# Machine-learning estimates for possibly hypothetical materials

According to ML-DFT (r2SCAN), AuY6O12 (R-3) has an electron DOS effective mass of 8.6 m₀.
At the ML-r²SCAN+rVV10 level, NpAgTlSe3 (Cmcm) shows an electron DOS effective mass of 5.5 m₀.
At the ML-r²SCAN+rVV10 level, GeBrF3 (P21/c) shows an electron DOS effective mass of 0.67 m₀.
At the ML-r²SCAN+rVV10 level, PaTlBr6 (Cc) shows an electron DOS effective mass of 27 m₀.
At the ML-DFT (r2SCAN) level, CaP2 (P21/c) shows an electron DOS effective mass of 1.07 m₀.
At the ML-r²SCAN+rVV10 level, MgLuCsS3 (C2/c) shows an electron DOS effective mass of 1.03 m₀.
At the ML-r²SCAN+U level, MnAgO2 (Cmcm) shows an electron DOS effective mass of 1.82 m₀.
According to ML-DFT (r2SCAN), ZrLiCsF6 (P-31c) has an electron DOS effective mass of 15.1 m₀.
At the ML-DFT (r2SCAN) level, Ag3PuS4(SH)2 (Fdd2) shows an electron DOS effective mass of 12.1 m₀.
At the ML-DFT (r2SCAN) level, MnCNH2O2 (P212121) shows an electron DOS effective mass of 6.8 m₀.
According to ML-r²SCAN+rVV10, TiBr2Cl2 (Cmmm) has an electron DOS effective mass of 6.4 m₀.
According to ML-r²SCAN+U, CoRb2F4 (I4/mmm) has an electron DOS effective mass of 24.7 m₀.
According to ML-DFT (r2SCAN), TbHoIn2O6 (Pmc21) has an electron DOS effective mass of 0.35 m₀.
At the ML-r²SCAN+rVV10 level, Ta6ErRbBr18 (P-31c) shows an electron DOS effective mass of 8.4 m₀.
At the ML-DFT (r2SCAN) level, Ba2AlCuBi3O9 (Pnma) shows an electron DOS effective mass of 6.5 m₀.
According to ML-DFT (r2SCAN), Y2O5 (Pmma) has an electron DOS effective mass of 3.0 m₀.
At the ML-DFT (r2SCAN) level, Ba2La3ScO8 (Cmcm) shows an electron DOS effective mass of 0.89 m₀.
According to ML-r²SCAN+rVV10, AgCuAl2O4 (C2/c) has an electron DOS effective mass of 0.80 m₀.
At the ML-r²SCAN+rVV10 level, Ac2LaK3S6 (C2/m) shows an electron DOS effective mass of 1.47 m₀.
At the ML-r²SCAN+rVV10 level, O13H13Sb (P21) shows an electron DOS effective mass of 0.70 m₀.
At the ML-r²SCAN+rVV10 level, Sr5S4Se (I4/mmm) shows an electron DOS effective mass of 0.94 m₀.
According to ML-DFT (r2SCAN), Gd2VO8P (I-4m2) has an electron DOS effective mass of 2.17 m₀.
At the ML-r²SCAN+rVV10 level, NaBa2CuAs2 (P-6m2) shows an electron DOS effective mass of 1.06 m₀.
At the ML-DFT (r2SCAN) level, H3TaO8 (I-42m) shows an electron DOS effective mass of 5.5 m₀.